- La2SnO4 (space group P2_12_12_1), migration of the oxygen vacancy, ion charge: -2, path: the easiest: ML-HSE06 on a learned potential's paths diffusion barrier 0.56 eV